Surrogate-model predictions

Calculations on the Fe_Zr–C_O complex in monoclinic ZrO2 (P2_1/c, No. 14) with ML-predicted HSE06 (remark: shallow levels aren't counted) yield an E(3-/4-) - E_VBM of 4.2 eV.
With surrogate HSE06, we obtain for interstitial Li next to interstitial N in monoclinic HfO2 (P21/c) (remark: shallow levels aren't counted) an E(2+/0) - E_VBM of 2.24 eV.
With ML-predicted HSE06, we obtain for a complex of a vanadium-for-Si substitution and a Ge-for-C substitution in 4H-SiC (remark: shallow levels aren't counted) an E(2+/1+) - E_VBM of 0.08 eV.
With estimated HSE06, we obtain for the Se_O–Sc_Zr complex in HfZrO4 (Pc, No. 7) (an ordered alloy) (remark: shallow levels aren't counted) an E(7+/5+) - E_VBM of 0.69 eV.
Calculations on the N_i–As_Ga complex in beta-Ga2O3 with estimated HSE06 (remark: shallow levels aren't counted) yield an E(1+/1-) - E_VBM of 3.38 eV.
With ML-predicted HSE06, we obtain for a complex of vanadium in an interstitial position and an O vacancy in theta-Al2O3 (remark: shallow levels aren't counted) an E(2+/1+) - E_VBM of 3.29 eV.
With ML-estimated HSE06, we obtain for As on Si's site next to Hf on Si's site in beta-Si3N4 (P63/m) (remark: shallow levels aren't counted) an E(2-/3-) - E_VBM of 4.99 eV.
Calculations on Ag on B's site next to interstitial O in h-BN (P63/mmc) with surrogate HSE06 (remark: shallow levels aren't counted) yield an E(1+/0) - E_VBM of 0.52 eV.